Read every value below as a machine-learned estimate of what the stated method would give, not as a calculation or measurement. Some random noise has been added.

For a system consisting of Pd(001) on TiN(001) (rock salt structure) with 0.67 ML of Ti between them (remark: this method has passed no lab check, and failed one on pairs that react), the ML-estimated r2SCAN+rVV10 relaxed adhesion energy (work per area to split the interface, minimized over which surface keeps the impurity) is 3.46 J/m².
Entry for the Ag(111)/Ti-ended Ti5Si3(10-11) (Mn5Si3 structure) boundary decorated with N at a dose of 1.4e15 cm^-2 (remark: not checked against measurements): ML-estimated r2SCAN relaxed film-substrate work of separation = 0.5 J/m2.
System: the interface between Cr(110) and VSi-ended A15-type V3Si(001) containing S at 3.8 atoms per nm² (remark: this method has passed no lab check, and failed one on pairs that react); functional: ML-estimated r2SCAN+rVV10; relaxed work of separation: about 3.31 J/m2.
The ML-estimated r2SCAN+rVV10 relaxed work of separation for K(110) deposited over 3.3 H atoms per square nanometre on tungsten carbide-type MoC(10-11) (remark: this method has passed no lab check, and failed one on pairs that react) is 0.88 J/m².
The entry for an overlayer of Fe(110) on MnP-type NiGe(210) with H impurities at 3.0e14 cm⁻² at the buried interface (remark: this method has passed no lab check, and failed one on pairs that react) records the ML-estimated r2SCAN+rVV10 relaxed separation work (lower of the values for leaving the impurity on the film or on the substrate) as 2.8 J/m².
The ML-estimated r2SCAN+rVV10 functional places the relaxed work of separation (cost per unit area of detaching the film, with the impurity on the more favourable face) for the Zn(0001)/Ti-ended 211 MAX-type Ti2AlC(0001) stack with B at an areal density of 3.5 nm^-2 between the layers (remark: this method has passed no lab check, and failed one on pairs that react) at 3.4 J/m2.
The ML-estimated r2SCAN data give the work of separation (relaxed, with the impurity staying on whichever surface gives the lower energy) for an overlayer of Au(111) on SnO2(101) (rutile structure) with 0.13 ML of Si at the buried interface (remark: not checked against measurements) as 0.1 J/m2.
Estimated relaxed film-substrate work of separation for CoSi2(111) (fluorite structure) covered first with a sheet density of 2.5e14 F atoms per cm² and then with Sn(100) (remark: not checked against measurements) (ML-estimated r2SCAN): 0.85 J/m².
In the ML-estimated r2SCAN+rVV10 description of the Au(001)-on-β-gallia-type Ga2O3(010) interface carrying C at a dose of 5.8e14 cm^-2 (remark: this method failed a lab check: a work of adhesion's change between two substrates), the separation energy per unit area (after relaxation, impurity kept on the side that minimizes the energy) is about 0.92 J/m².
The value we adopt for the ML-estimated r2SCAN+rVV10 relaxed adhesion energy (work per area to split the interface, minimized over which surface keeps the impurity) of the Sn(100)/Ta-ended aluminium diboride-type TaB2(0001) junction incorporating N at 0.80 monolayer coverage (remark: this method has passed no lab check, and failed one on pairs that react) is 1.3 J/m2.
The relaxed work of separation (cost per unit area of detaching the film, with the impurity on the more favourable face) for HfO2(101) (tetragonal zirconia structure) coated with Re(0001), with N at a coverage of 0.57 ML at the boundary (remark: not checked against measurements), according to ML-estimated r2SCAN, is 1.1 J/m2.
